Calculated results with some random noise added

monoclinic zirconia, Sc–Sc complex ($\mathrm{Sc_{Zr}}$–$\mathrm{Sc_{Zr}}$) by approximate HSE06 => binding energy of the complex (neutral pair from neutral constituents, positive means attraction) 1.01 eV